fwiw the ML-estimated ΔH_f of PbSnGdF7 is -3.11 eV/atom

V2MnS6 sample notes — ML-estimated band gap energy should be 0.38 electron-volts.